Output of a DFT surrogate for known or invented materials (not simulated directly)

[ML-r²SCAN] C16H21NO2 (P21), (010) surface, from the bulk band edges: ionisation energy = 5.3 eV